According to ML-r²SCAN+U and HSE06, La1 O7 Sb1 Y2 [Imma, No. 74] has an electronic contribution to the dielectric constant of 3.83.

According to ML-HSE06, Ca2 Ga3 La1 O14 Si2 Sn1 [C2, No. 5] has an electronic contribution to the dielectric constant of 3.16.

According to ML-r2SCAN, Cd4 O23 Ta1 Ti6 Y3 [P1, No. 1] has an electronic contribution to the dielectric constant of 5.43.

According to ML-r²SCAN and HSE06, Al1 S5 Sc1 Sr2 [P4̄3m, No. 215] has an electronic contribution to the dielectric constant of 4.97.